Approximate values from a learned model for materials that may not exist (not simulated directly).

Calculations on the Zn$_{0.5625}$Cd$_{0.4375}$Se$_{0.375}$Te$_{0.625}$/AlSb$_{0.9375}$As$_{0.0625}$ heterojunction, pseudomorphic on AlAs$_{0.25}$Sb$_{0.75}$(001) with ML-HSE06 + SOC (remark: this method failed a lab check) yield an electron barrier from Zn$_{0.5625}$Cd$_{0.4375}$Se$_{0.375}$Te$_{0.625}$ into AlAs$_{0.0625}$Sb$_{0.9375}$ of 0.6 eV.
With ML-r2SCAN, we obtain for the (110) facet of Pt$_{7}$AuBi$_{2}$Sb$_{2}$ (No. 139) a surface formation energy of 0.9 J/m2.